Rough figures, taken from calculations and perturbed at random

wurtzite GaN, Al on Ga's site next to interstitial N / approximate HSE06 / complex binding energy for total charge -1: 0.26 eV
monoclinic HfO2 (space group P21/c), 1NN complex of N substituting for O with the Ca-on-Hf substitution / approximate HSE06 (remark: the host may rearrange around Ca_Hf–N_O(+4); Ca_Hf–N_O(+4) may not be converged; the host may rearrange around Ca_Hf(0)) / charge-conserving binding energy for Ca_Hf(0) + N_O(+4) → Ca_Hf–N_O(+4): 1.98 eV
diamond cubic Si (space group Fd-3m), Se replacing a Si atom paired with Sn substituting for Si / approximate HSE06 / ε(+1/0) − E_V: 1.02 eV
β-Ga2O3, sulfur atom occupying an oxygen site paired with zirconium replacing a gallium atom / approximate HSE06 / binding energy (positive if they attract) (between neutral defects): -0.33 eV
zinc-blende InP (space group F-43m), P on the In site next to a Zn_In substitution / approximate HSE06 / Fermi-level-dependent binding energy at the valence band's top: 0.49 eV
Hf0.5Zr0.5O2 in hafnia's polar orthorhombic form, with Hf and Zr in alternate (001) planes, nearest-neighbor pair of N at an O site and substitutional F on the O sublattice / approximate HSE06 / transition level above valence band (+2/0): 2.24 eV
α-Al2O3 (space group R-3c), C on Al's site next to Y on Al's site / approximate HSE06 (remark: C_Al–Y_Al(-3) can rearrange into a lower defect; C_Al–Y_Al(-3) is lower with its parts further apart; C_Al–Y_Al(-3) has rearranged away from the named sites; C_Al–Y_Al(-4) has rearranged away from the named sites; the host may rearrange around C_Al–Y_Al(-4)) / E(-3/-4) − E_VBM: 6 eV
zinc-blende GaP, nearest-neighbour configuration of Zn substituting for Ga and the P vacancy / approximate HSE06 (remark: v_P can rearrange into a lower defect) / binding energy (positive if they attract) (Fermi level at the valence band's top): 1.38 eV
monoclinic ZrO2, calcium atom occupying a zirconium site paired with a fluorine interstitial / approximate HSE06 (remark: Ca_Zr–F_i can rearrange into a lower defect; F_i can rearrange into a lower defect) / binding energy of the -3 complex: 0.83 eV
InGaZnO4 (space group P2/m), Al on Ga's site next to Zn on Ga's site, an ordered alloy / approximate HSE06 / transition level above valence band (0/-1): 0.58 eV
3C-SiC, vacancy on the Si sublattice immediately neighbouring Al occupying one Si site / approximate HSE06 (remark: Al_Si–v_Si(0) can rearrange into a lower defect; Al_Si–v_Si(-1) can rearrange into a lower defect; Al_Si–v_Si can rearrange into a lower defect) / transition level above valence band (0/-1): 0.81 eV
hexagonal La2O3, substitutional Zr on the La sublattice / approximate HSE06 / position of the +1/-1 level above the VBM: 5.05 eV